Formula; Symmetry; Case; Method; Remark; Result
Sr2InTaO6; C2/m; Mg at the In position; ML-r²SCAN with HSE06 band edges; further charges may be stable; (0/1-) level relative to the valence band maximum 0.97 eV
ZnSe1−xTex (x = 0.6875)–ZnSe heterointerface on a (110) GaAs substrate; -; -; ML-HSE06+SOC; this method failed a lab check; ΔEv (ZnSe0.3125Te0.6875 relative to ZnSe) 1.03 eV